Estimates, from a fitted model

# ML-estimated forbidden gap [eV]; ML-estimated volume modulus [GPa]; ML-estimated Debye temperature [K]
Fe2Pb3WS9: 0.98, 40.2, 202
Tl3NS3 [R3m]: 1.47, 22.8, 119
Zn3S2Cl2O6: 5.21, 29.9, 284
AlN0.94H0.06: 5.91, 201, 925
Ba0.3Eu0.001Cl1.699I: 2.26, 10.8, 116
Co0.5Ni0.5Ga2S4: 1.50, 50, 301
Cu2SmTaO6: 2.09, 124, 384
Ba3Sm2V4S16: 1.65, 34.9, 238
Fe2Se2O [Pnma]: 0.80, 42.8, 255
Si0.068Ge0.7786Ga0.1374Tl0.016: 0.64, 67, 318
CaLa2BaO5 [P21/c]: 4.84, 99, 366
strontium thioaluminate (SrAl2S4): 4.96, 41.8, 337
SnS0.04Se0.96: 0.87, 33.2, 190
La1.9Y0.1CoIrO6: 0.28, 162, 328
Mn0.14Cu0.86O [P63mc]: 1.69, 129, 341
Ag2HgTeS: 0.69, 48.1, 127
DyLuS3: 2.40, 79, 267
AlBO4Sr: 6.59, 90, 464
Bi2Te0.01Se2.99: 0.30, 40.5, 181
Hf0.5Sn0.5O2: 4.83, 208, 498
aluminium iodate (Al(IO3)3): 4.26, 37.1, 280
Cs6CuO4: 1.46, 26.3, 142
Ni0.98Zn0.02O: 3.83, 191, 593
CaInMg2N3: 2.27, 107, 508
Sr3Ta3ClO10: 3.91, 115, 385
SmFeSe3: 0.58, 67, 231
NaIn(ClO3)4: 6.14, 18.6, 243
Pb0.3Sr0.7O [Pbcm]: 3.07, 77, 301
CuMn0.8O0.2C4N4: 3.77, 37.9, 242
AlCdCsSe3: 2.88, 20.9, 156
Li2CdSe2O8: 4.51, 46.0, 327
BaS0.5Se0.5: 3.50, 43.5, 220